Calculated results with some random noise added

1. β-Si₃N₄, hafnium–vacancy complex (HfSi–VSi): approximate HSE06 (remark: Hf_Si–v_Si(0) can rearrange into a lower defect; the host may rearrange around Hf_Si–v_Si(0); the host may rearrange around Hf_Si–v_Si(-1); Hf_Si–v_Si can rearrange into a lower defect) transition level above valence band (0/-1) 1.25 eV
2. zinc-blende GaAs (space group F-43m), Si on As's site next to a vacancy of Ga: approximate HSE06 (remark: Si_As–v_Ga can rearrange into a lower defect) transition level above valence band (-2/-3) 0.43 eV
3. monoclinic HfO2 (space group P21/c), S on O's site next to interstitial H: approximate HSE06 (remark: S_O–H_i(+5) may not be converged; a level of S_O–H_i may be missing) transition level above valence band (+5/+3) 0.93 eV
4. beta-Ga₂O₃, aluminum–beryllium complex (AlGa–BeGa): approximate HSE06 transition level above valence band (0/-1) 1.14 eV
5. HfZrO4 (space group Pc), Mg on Hf's site next to Y on Zr's site, an ordered alloy: approximate HSE06 (remark: the host may rearrange around Mg_Hf–Y_Zr(0)) transition level above valence band (0/-1) 1.17 eV
6. bixbyite In₂O₃ (space group Ia3̄), zinc–vacancy complex (ZnIn–VIn): approximate HSE06 (remark: the host may rearrange around Zn_In–v_In(+1); the host may rearrange around Zn_In–v_In(0)) transition level above valence band (+1/0) 0.59 eV
7. sinoite (Si₂N₂O), aluminum–carbon complex (AlSi–CN): approximate HSE06 (remark: the host may rearrange around Al_Si–C_N(+2)) transition level above valence band (+2/0) 1.29 eV
8. alpha-Al₂O₃ (space group R3̄c), germanium–oxygen complex (Ge_Al–Oᵢ): approximate HSE06 transition level above valence band (-1/-3) 5.84 eV
9. alpha-quartz SiO₂ (space group P3₂21), carbon–hafnium complex (CO–HfSi): approximate HSE06 (remark: C_O–Hf_Si(-1) has rearranged away from the named sites) transition level above valence band (0/-1) 3.66 eV
10. zinc-blende ZnS (space group F-43m), Cl on S's site next to Cl on S's site: approximate HSE06 (remark: the host may rearrange around Cl_S–Cl_S(0)) transition level above valence band (+2/0) 3.28 eV
11. Al1 N1, zirconium–vacancy complex (ZrAl–VAl): approximate HSE06 (remark: at or just beyond a band edge in HSE06) transition level above valence band (-2/-3) 5.68 eV
12. diamond cubic Si (space group Fd-3m), Sb on Si's site next to a vacancy of Si: approximate HSE06 (remark: at or just beyond a band edge in HSE06) transition level above valence band (+2/+1) -0.64 eV
13. Ga1 N1, cadmium–lithium complex (Cd_Ga–Liᵢ): approximate HSE06 transition level above valence band (+1/0) -0.23 eV
14. CuAu-I ordered InGaAs2 (space group P-4m2), Sn on In's site next to a vacancy of In, an ordered alloy: approximate HSE06 (remark: Sn_In–v_In can rearrange into a lower defect; at or just beyond a band edge in HSE06) transition level above valence band (+1/0) -0.51 eV
15. Ga1 In1 O4 Zn1 (space group P2/m), tungsten–vacancy complex (WIn–VZn), ordered alloy phase: approximate HSE06 transition level above valence band (+2/+1) 0.07 eV
16. Mg1 O1, sodium–vacancy complex (NaMg–VMg): approximate HSE06 transition level above valence band (+1/0) -0.47 eV
17. C (space group Fd-3m), Al on C's site next to Sn on C's site: approximate HSE06 transition level above valence band (0/-1) 3.58 eV
18. 4H-SiC, aluminum–silicon complex (AlSi–SiC): approximate HSE06 transition level above valence band (0/-1) 1.58 eV
19. zinc-blende CdTe (space group F-43m), F on Te's site: approximate HSE06 transition level above valence band (+1/-1) 1.55 eV
20. molybdenite (MoS₂) (space group P6₃/mmc), molybdenum vacancy (VMo): approximate HSE06 transition level above valence band (-1/-2) 0.56 eV
21. C-type Sc₂O₃, magnesium–hydrogen complex (Mg_Sc–Hᵢ): approximate HSE06 transition level above valence band (+1/0) 0.23 eV
22. Cu2 O1 (space group Pn3̄m), magnesium–magnesium complex (MgCu–MgCu): approximate HSE06 (remark: the host may rearrange around Mg_Cu–Mg_Cu(0)) transition level above valence band (+2/0) 0.29 eV
23. tetragonal SnO, indium–potassium complex (InSn–KSn): approximate HSE06 transition level above valence band (0/-2) 0.24 eV
24. zinc-blende BN, oxygen–oxygen complex (ON–ON): approximate HSE06 transition level above valence band (+2/0) 3.89 eV
25. hafnon (HfSiO₄), silicon–hydrogen complex (Si_Hf–Hᵢ): approximate HSE06 (remark: some electrons of Si_Hf–H_i(-3) may be the host's own) transition level above valence band (-1/-3) 5.92 eV